{"formula": "Cs10K6Ni3Sn2P12", "sg": "Cmcm", "xc": "ML-r²SCAN", "modulus of rigidity (G) [GPa]": 9.9}